Estimates for ideal, clean interfaces

a HfB2(10-11) [P6/mmm]/Ag2F(01-11) [P-3m1] stack was studied in ML-r²SCAN+rVV10, where its work of interfacial separation equals 2.38 J m-2.
a GaP(111)B [F-43m]/KLaO2(0001) [R-3m] stack was studied in ML-r²SCAN+rVV10, where its work of interfacial separation equals 0.66 J m-2.